Neural-network predictions for materials that may not exist (not simulated directly).

According to ML-r2SCAN, Ba2Sn2TeWO12 (P312) has a vibrational free energy (50 K) of 65.6 meV/atom.

According to ML-r2SCAN, CaSi(SO₄)₃ (R3c, No. 161) has a vibrational free energy (50 K) of 102.2 meV/atom.

According to ML-r²SCAN+U, Lu₂ScAlFe₂O₉ (Pc, No. 7) has a vibrational free energy (50 K) of 67.5 meV/atom.

At the ML-r²SCAN+U level, Cs₄Ca₃Zr₃Cr₄O₂₀ (Ia3̄d, No. 230) shows a vibrational free energy (50 K) of 59.3 meV/atom.

At the ML-r²SCAN+rVV10 level, Ag2GeSiTe4 (I-42m) shows a vibrational free energy (50 K) of 21.0 meV/atom.

According to ML-r2SCAN, RaZr₄(AsO₄)₆ (R3̄, No. 148) has a vibrational free energy (50 K) of 73.7 meV/atom.

According to ML-r²SCAN+rVV10, PrSrAuAs (F4̄3m, No. 216) has a vibrational free energy (50 K) of 15.4 meV/atom.

At the ML-r2SCAN level, CuTc₂(P₂O₇)₂ (P1̄, No. 2) shows a vibrational free energy (50 K) of 92.7 meV/atom.